Approximate values: calculated results with some random noise added.

We report the approximate HSE06 hybrid DFT complex binding energy (EF at the VBM, energy released on pairing) for the Be_Ga–Zn_Ga center in CuAu-I ordered In0.5Ga0.5As (#115, modeled as an ordered alloy) as -0.30 eV.
The predicted complex binding energy (EF at the VBM, energy released on pairing) for the complex formed by a substitutional S impurity at the C site and a substitutional vanadium impurity at the Si site in 4H-SiC, using approximate HSE06 hybrid DFT, is about 0.32 eV.
Entry for a cubic hafnium oxide (110)/rhombohedral barium titanate (11-20) junction: approximate r²SCAN+rVV10 with HSE06 band edges VBM of HfO2 relative to BaTiO3 = about -0.09 eV.
If you need the E_seg per defect for a Σ3(112) grain boundary in Mo with O for its roomy atom, in a 2-fold cell, approximate LDA (VASP, on a learned potential's structure, mesh ang: 40) gives about -0.16 eV.
Within the approximate HSE06 hybrid DFT approximation, the metastable (4+/5+) transition level below the conduction band for the N_O–V_O center in bixbyite In2O3 (#206) (remark: the host may rearrange around N_O–v_O(+4)) takes the value about 2.56 eV.
Result for K hopping between interstitial positions in wurtzite AlN (#186, 1+ charge state) (remark: r2SCAN's barrier changed by +0.34 eV from the smaller supercell to the larger, so it may not be converged in the cell's size), approximate r2SCAN meta-GGA level, migration energy in the (0 0 1) plane: 1.23 eV.
Question: For Ti2Ga on AlGaN2(10-10) (remark: this method failed its lab check), what is the electron Schottky barrier in approximate r²SCAN with HSE06 band edges? Answer: about 0.99 eV.
When O in place of N at the interface of AlN on GaN(0001) (0.71×10¹⁴ per cm²) is treated with approximate r2SCAN meta-GGA, the energy of segregation to the interface from within GaN is 0.25 eV.
As for a MoSeTe/tungsten diselenide heterobilayer, the CBM of MoSeTe relative to WSe2 with approximate r²SCAN+rVV10 with HSE06 band edges comes out at about -0.21 eV.
For reference, the approximate PBE0 complex binding energy (Sn_In⁺ + V_O²⁺ -> (Sn_In–V_O)³⁺, energy released on pairing) for Sn on In's site next to a vacancy of O in bixbyite In2O3 (Ia-3) is about -0.80 eV.
